## MgAl2 in Fd-3m, (111) surface
ML-r²SCAN results
O adsorption energy (r2SCAN): -2.04 eV

## 81.3SiO₂·6Al₂O₃·8.8TiO₂·3.8Y₂O₃ glass
ML-r²SCAN results
remark: a learned potential made the glass
estimated energy gap including band tails: 3.51 eV

## ordered AuIn₀.₅Ga₀.₅Te₂ in Pccm, No. 49
ML-HSE results
estimated energy gap: 1.27 eV

## ML MoS₂–a-Sr₀.₇Zr₀.₃O₁.₃ interface
ML-r²SCAN with hybrid band edges results
remark: a learned potential made the glass; this method failed a lab check
electron tunneling barrier: 3.40 eV